Surrogate-model predictions

* monoclinic HfO2 [P21/c], Nb-on-Hf substitution and a single Cr interstitial side by side: ML-predicted HSE06 (remark: shallow levels aren't counted) transition level above valence band (+5/+4) 1.01 eV
* diamond, interstitial Li next to interstitial N: ML-estimated HSE06 binding energy for all-neutral constituents 4.91 eV
* wurtzite GaN [P63mc], nearest-neighbor pair of an oxygen atom at an interstitial site and niobium substituting for gallium: ML-HSE06 (remark: shallow levels aren't counted) energy of the +2/0 transition above the valence band top 1.72 eV
* baddeleyite (ZrO2), Ba_Zr-Nb_Zr complex: ML-HSE06 binding energy (positive if they attract) (between neutral defects) 2.58 eV
* zinc-blende ZnSe, interstitial Ni atom and F occupying one Se site side by side: surrogate HSE06 (remark: shallow levels aren't counted) E_C − ε(+3/+2) 2.4 eV
* ZnS, W_int, q = +4, zinc-blende: estimated r2SCAN migration barrier 1.58 eV
* alpha-Al2O3 [R-3c], Ge substituting for Al with Li occupying one Al site as its nearest neighbour: ML-predicted HSE06 (remark: shallow levels aren't counted) -1/-3 thermodynamic level below the CBM 1.59 eV
* β-Si3N4, Sn_Si substitution next to interstitial Cr: ML-HSE06 fixed-charge binding energy (q = 0) 0.85 eV
* BeO [P63mc], N migration by the vacancy mechanism, wurtzite, on O's site, paired with a vacancy of O, charge +3: ML-estimated r2SCAN migration enthalpy 2.25 eV
* antiferrodistortive SrTiO3, beryllium in place of one titanium atom paired with scandium on the titanium site: ML-estimated HSE06 (remark: shallow levels aren't counted) (-1/-3) level measured from the valence band maximum 1 eV
* 4H-SiC [P63mc], Al on Si's site next to Ru on Si's site: ML-estimated HSE06 (remark: shallow levels aren't counted) distance of the 0/-1 level below the conduction band 1.09 eV
* zinc-blende ZnTe, Se on Te's site next to W on Zn's site: surrogate HSE06 complex binding energy for total charge 0 0.31 eV
* Si, Cd on interstitial sites [0], diamond-cubic: ML-estimated r2SCAN energy barrier for diffusion (excluding formation) 0.84 eV
* α-quartz SiO2, nearest-neighbour pair of one Sr atom in place of a host Si atom and the Cd-on-Si substitution: ML-predicted HSE06 energy lowering upon pairing, Cd_Si(0) + Sr_Si(+1) → Cd_Si–Sr_Si(+1) 2.66 eV
* bulk 2H-MoS2, one Co atom in an interstitial position paired with the V_S defect at nearest-neighbour distance: ML-estimated HSE06 reaction energy gain for v_S(0) + Co_i(+1) → v_S–Co_i(+1) 0.6 eV
* HfZrO4 [Pc], nearest-neighbor pair of yttrium replacing a zirconium atom and a B_Zr substitution, an ordered alloy: estimated HSE06 (remark: shallow levels aren't counted) 0/-2 level relative to the VBM 1.41 eV
* β-Ga2O3, As_Ga substitutional defect and a single In atom replacing Ga on neighbouring sites: surrogate HSE06 (remark: shallow levels aren't counted) position of the +2/0 level above the VBM 2.89 eV
* zinc-blende SiGe, N_Si-V_Ge complex, an ordered alloy: ML-estimated HSE06 defect-pair binding energy for N_Si(0) + v_Ge(0) → N_Si–v_Ge(0) 1.68 eV
* hexagonal La2O3, complex of Be substituting for La and a H_i interstitial: estimated HSE06 pair binding energy (Be_La(-1) + H_i(+1) → Be_La–H_i(0)) 1.01 eV
* GaSb [F-43m], interstitial Zr atom, q = +4, zinc-blende: ML-HSE06 activation energy for migration 1.86 eV
* rock-salt MgO, Y on the Mg site paired with a Cl_i interstitial: ML-estimated HSE06 (remark: shallow levels aren't counted) +2/+1 charge-state transition energy above the VBM 2.63 eV
* TaC [Fm-3m], substitutional La on the C sublattice diffusing with a C vacancy, rock-salt: surrogate r2SCAN migration barrier 4.29 eV
* zinc-blende GaAs [F-43m], complex of an interstitial Mn atom and interstitial Li at nearest-neighbour separation: estimated HSE06 binding energy (positive if they attract) (Li_i(+1) + Mn_i(0) → Li_i–Mn_i(+1)) 0.18 eV
* zircon (ZrSiO4), Ta on Si's site next to a vacancy of Zr: estimated HSE06 charge-neutral pair binding energy 5.12 eV